Surrogate-model predictions

At the surrogate r2SCAN+rVV10 level, a CoPt(001) [P4/mmm]/hafnium tritelluride (001) [P2_1/m] stack shows an interface separation energy of 1.86 J/m^2.
According to surrogate r2SCAN+rVV10, a nickel(111) [Fm-3m]/Co2Al9(001) [P2_1/c] stack has an interface separation energy of 4.12 J/m^2.
At the surrogate r2SCAN+rVV10 level, a nickel subsulfide (01-12) [R32]/germanium dioxide (110) [P4_2/mnm] stack (remark: this method failed a lab check: work of separation) shows an interface separation energy of 1.22 J/m^2.
At the surrogate r2SCAN+rVV10 level, a chromium monoboride (021) [Cmcm]/molybdenum diselenide (0001) [P6_3/mmc] stack (remark: this method failed a lab check: work of separation) shows an interface separation energy of 1.74 J/m^2.
At the surrogate r2SCAN+rVV10 level, a PaAs(100) [Fm-3m]/RbDyO2(10-11) [R-3m] stack (remark: this method failed a lab check: work of separation) shows an interface separation energy of 1.32 J/m^2.
At the surrogate r2SCAN+rVV10 level, a LaZn5(10-10) [P6/mmm]/Sr2ZnN2(110) [I4/mmm] stack (remark: this method failed a lab check: work of separation) shows an interface separation energy of 1.52 J/m^2.
At the surrogate r2SCAN+rVV10 level, a scandium monotelluride (10-11) [P6_3/mmc]/vanadium nitride (100) [Fm-3m] stack shows an interface separation energy of 1.46 J/m^2.
According to surrogate r2SCAN+rVV10, a zirconium nitride (100) [Fm-3m]/diiron boride (211) [I4/mcm] stack has an interface separation energy of 2.84 J/m^2.
At the surrogate r2SCAN+rVV10 level, an YGa2(11-20) [P6/mmm]/tantalum dioxide (110) [P4_2/mnm] stack shows an interface separation energy of 2.15 J/m^2.
At the surrogate r2SCAN+rVV10 level, a cerium(001) coating on PtCoO2(01−12) (remark: this method has passed no lab check, and failed one on pairs that react) shows a work of interfacial separation per unit area of 3.92 J/m^2.
At the surrogate r2SCAN+rVV10 level, a LaMg3(110) [Fm-3m]/tungsten(100) [Im-3m] stack shows an interface separation energy of 3.29 J/m^2.
At the surrogate r2SCAN+rVV10 level, a lithium(110) coating on B-ended scandium diboride (0001) (remark: this method has passed no lab check, and failed one on pairs that react) shows a work of interfacial separation per unit area of 4.22 J/m^2.